{"compound": "Cmcm scandium digermanide (010)/Pm-3m thallium bromide (100) Schottky contact", "method": "ML-r²SCAN+rVV10 with HSE06 band edges", "remark": "this method failed a lab check", "electron injection barrier [eV]": -0.15}
{"compound": "SrGe0.25Sn0.75O3/PbTi0.5Sn0.5O3 heterojunction on SrSnO3(001)", "method": "an ML model of a dielectric-dependent hybrid + spin-orbit coupling", "remark": "this method failed a lab check", "conduction band offset (PbSn0.5Ti0.5O3 relative to SrSn0.75Ge0.25O3) [eV]": 0.69}
{"compound": "Zr4PtB6", "space_group": "P-6m2", "method": "ML-DFT-r2SCAN", "E_f [eV atom⁻¹]": -0.93}
{"compound": "TaNi2Se2O", "space_group": "P21/m", "method": "ML-r²SCAN+rVV10", "plasma frequency ωp [eV]": 1.67}
{"compound": "AlSb0.75P0.25/indium arsenide heterojunction on GaAs0.375P0.625(001)", "method": "ML-HSE06 + spin-orbit coupling", "remark": "this method failed a lab check", "valence band offset (AlP0.25Sb0.75 relative to InAs) [eV]": 0.15}
{"compound": "BaAu2In5", "space_group": "C2/m", "system": "(31-1) surface", "method": "ML-RPBE", "energy of hydrogen adsorption with the revised Perdew–Burke–Ernzerhof (RPBE) functional [eV]": 0.22}
{"compound": "Sr2Sn", "space_group": "Pnma", "system": "interstitial H", "method": "ML-r²SCAN with HSE06 band edges", "remark": "further charges may be stable", "ε(0/+1) − Ev [eV]": 0.22}
{"compound": "La3CuW", "space_group": "C2/m", "method": "ML-DFT-r2SCAN", "shear elastic modulus [GPa]": 15.2}